These calculated values have been blurred a little, so none is exact.

The approximate DFT-HSE06 value of the E$_{m}$ along [1 0 0] for interstitial P diffusion in ordered ferroelectric Hf$_{0.5}$Zr$_{0.5}$O$_{2}$ (Pc, monoclinic, q=+5) (remark: r2SCAN's barrier changed by -0.33 eV from the smaller supercell to the larger, so it may not be converged in the cell's size) is about 1.73 eV.
Checked the approximate DFT-r2SCAN E$_{m}$ along [0 0 1] for interstitial Zn diffusion in rutile germanium oxide (P4$_{2}$/mnm, tetragonal, q=+2) and got about 0.45 eV.
The value we adopt for the approximate DFT-HSE06 migration energy barrier E$_{m}$ parallel to the (0 0 1) plane of interstitial Sn diffusion in bulk 2H-tungsten diselenide (P6$_{3}$/mmc, hexagonal, q=+2) (remark: r2SCAN's barrier changed by -0.26 eV from the smaller supercell to the larger, so it may not be converged in the cell's size) is about 1.1 eV.
The approximate DFT-r2SCAN functional places the E$_{m}$ along [1 2 $\bar{1}$] for interstitial Mn diffusion in rhombohedral lanthanum aluminum oxide (R$\bar{3}$c, rhombohedral, q=0, unpaired electrons: 1) at 2.1 eV.
Here the migration energy barrier E$_{m}$ parallel to the (0 0 1) plane for interstitial Na diffusion in wurtzite beryllia (P6$_{3}$mc, hexagonal, q=+1) is given by approximate DFT-HSE06 as about 0.20 eV.
Checked the approximate DFT-r2SCAN E$_{m}$ (3D) for interstitial Sn diffusion in zincblende boron arsenide (F$\bar{4}$3m, cubic, q=+2) (remark: r2SCAN's barrier changed by +1.13 eV from the smaller supercell to the larger, so it may not be converged in the cell's size; In r2SCAN the search met a form with two or more host atoms on other elements' sites, 2.9 eV under the path's top) and got 3.17 eV.
With the approximate DFT-r2SCAN functional, the E$_{m}$ along [0 0 1] for interstitial Mn diffusion in rutile titania (P4$_{2}$/mnm, tetragonal, q=+3, unpaired electrons: 4) works out to about 0.53 eV.
System: diffusion of Cd-site Si via Cd vacancies in cadmium telluride (q=0); functional: approximate DFT-r2SCAN; E$_{m}$ (3D): 1.9 eV.
Entry for interstitial P diffusion in α-quartz silicon dioxide (P3$_{2}$21, trigonal, q=+1) (remark: The lowest form's or the saddle's largest moves, in the smaller cell and then in HSE06, add up to over 0.8 Å, so HSE06's value is less sure): approximate DFT-r2SCAN E$_{m}$ along [0 0 1] = about 1.42 eV.
Using approximate DFT-r2SCAN, we find that the E$_{m}$ (3D) for interstitial In diffusion in ordered zincblende Si$_{0.5}$Ge$_{0.5}$ (F$\bar{4}$3m, cubic, q=+1) (remark: In r2SCAN the search met a form with two or more host atoms on other elements' sites, 1.3 eV under the path's top) is 1.3 eV.
The table lists the approximate DFT-HSE06 migration energy barrier E$_{m}$ parallel to the (0 0 1) plane for diffusion of Al-site Ge via Al vacancies in corundum aluminium oxide (R$\bar{3}$c, rhombohedral, q=-2) as 2.9 eV.
Here the migration energy barrier E$_{m}$ parallel to the (0 0 1) plane for interstitial Cr diffusion in hexagonal lanthanum(III) oxide (P$\bar{3}$m1, trigonal, q=+3, unpaired electrons: 3) (remark: The lowest form's or the saddle's largest moves, in the smaller cell and then in HSE06, add up to over 0.8 Å, so HSE06's value is less sure) is given by approximate DFT-HSE06 as 1.71 eV.
Approximate DFT-HSE06 puts the E$_{m}$ (3D) for interstitial As diffusion in rhombohedral lanthanum aluminum oxide (R$\bar{3}$c, rhombohedral, q=-1) (remark: r2SCAN's barrier changed by -0.35 eV from the smaller supercell to the larger, so it may not be converged in the cell's size) at 0.76 eV.
Within approximate DFT-r2SCAN, the E$_{m}$ (3D) for diffusion of As-site Se via As vacancies in gallium(III) arsenide (q=+2) (remark: The guest and the vacancy have formal charges of one sign, so they may repel, and be kept together only by the definition) comes to 2.4 eV.
The approximate DFT-r2SCAN number for the E$_{m}$ (3D) of Ag migration by the interstitial mechanism in SrTiO3 (I4/mcm, tetragonal, charge +2, unpaired electrons: 1) is 2.43 eV.
Approximate DFT-r2SCAN predicts the E$_{m}$ (3D) for diffusion of C-site O via C vacancies in 3C-silicon carbide (F$\bar{4}$3m, cubic, q=+2) to be 5.12 eV.
[approximate DFT-r2SCAN] The E$_{m}$ (3D) for diffusion of Ta-site Si via Ta vacancies in rocksalt tantalum monocarbide (Fm$\bar{3}$m, cubic) (remark: The lowest form has the vacancy as far from the guest as the definition allows, so they may repel, and be kept together only by the definition) is about 4.47 eV.
